Surrogate-model predictions for materials that may not exist (not simulated directly):

crystal	symmetry	case	method	remark	result
Au	Fm-3m	dilute Mn solute	ML-DFT-r2SCAN	-	E_sol relative to the pure solute element -0.88 eV
LiMn2FeO6	C2/m	-	ML-PBE0	-	estimated bandgap energy 3.92 eV
C6H13N3O2S	P-1	-	ML-r2SCAN and r2SCAN+rVV10	-	static dielectric constant κ 4.01
Sc3MgFe2	P4/mmm	V(Sc) migration, path: the easiest	ML-r2SCAN on a learned potential's paths	-	diffusion energy barrier 0.62 eV
ErPt2/GaN(10-10) Schottky contact	-	-	ML-r2SCAN with HSE06 band edges	this method failed a lab check; 4f levels left out	n-SBH 1.35 eV
Pt2GeSe	Cmcm	-	ML-r2SCAN+rVV10	-	ħω_p 4.01 eV
Ba3LuRu2O9	P6_3/mmc	-	ML-DFT-r2SCAN	-	average electron effective mass 7.8 m₀
Ta4CuGa11	I4/mmm	(110) surface	ML-DFT-r2SCAN	-	workfunction 4.24 eV
amorphous gallium-germanium-sulfur (18 at.% Ga, 19 at.% Ge and 63 at.% S)	-	-	ML-r2SCAN+D3	a learned potential made the glass	per-atom formation energy -0.46 eV/atom
LaZnGa2	P4/mmm	-	ML-DFT-r2SCAN	-	bulk resistivity at room temperature 30.6 micro-ohm cm
LiAuP2	Cc	Na on Li's site	ML-r2SCAN with HSE06 band edges	further charges may be stable	ε(0/+) − E_v 0.01 eV
V14WSi	P4/mbm	-	ML-DFT-r2SCAN	-	ħω_p 3.81 eV
a-Al25.8Si12.7O56.6N4.9	-	-	ML-DFT-HSE06	a learned potential made the glass	estimated bandgap energy with band tails included 4.78 eV
Cs2PbS2	P2_1/c	300 K	ML-r2SCAN+rVV10	-	lattice contribution to thermal conductivity in the isotopically pure limit 0.42 W m⁻¹ K⁻¹
Sn3Sb8Rh7Au3	R-3	-	ML-r2SCAN+rVV10	-	ħω_p 2.60 eV
Rb2CeScTe4	P2/m	-	ML-r2SCAN+rVV10	-	E_f -1.56 eV/atom
SrInGa7Sb8As4	Pna2_1	-	ML-r2SCAN+rVV10	-	E_f -0.31 eV/atom
C2ZrO4	I4/mmm	-	ML-r2SCAN+rVV10	-	E_f -1.87 eV/atom
Au3SnP7	P2_1/m	N(P), at the allowed chemical potentials that minimize its formation energy	ML-r2SCAN with HSE06 band edges	further charges may be stable	defect formation energy with E_F halfway between the VBM and CBM 1.99 eV
C7H7NO6Sr	P-1	-	ML-r2SCAN+rVV10	-	hole eff. mass 9.4 m₀
Pd12InSn3	P4/mmm	-	ML-DFT-r2SCAN	-	bulk modulus B 165 GPa
YZr2Co3(1 0 0)	P4/mmm	-	ML-DFT-r2SCAN	-	E_surf 2.12 J m-2
Pt3Ca in contact with amorphous Al2O3	-	-	ML-DFT-r2SCAN	a learned potential made the glass; this method failed a lab check	effective work function (EWF) 3.94 eV
SmTiO2N	Pmn2_1	Nb(Ti)	an ML model of the study of a defect (r2SCAN, against HSE06's band edges)	further charges may be stable	energy of formation of the defect with the Fermi energy at the gap centre, in the growth limit that favours it -0.15 eV